Surrogate-model predictions (not calculations):

[ML-r2SCAN with HSE06's shift] amorphous Al81Zr19 oxide (remark: a learned potential made the glass; this method failed a lab check): predicted Tauc gap energy E_T = 5.6 eV